Estimates from a network trained on simulations.

At the ML-r2SCAN+rVV10 level, LaMg(100) grown on hexagonal CdS(11-20) (remark: this method failed a lab check) shows a work of separation of 2.20 J/m².

At the ML-r2SCAN level, monoclinic Ag1 Ir1 O8 S2 (space group No. 12) (at 300 K) shows a κ_L (isotopically pure) of 1.33 W/(m·K).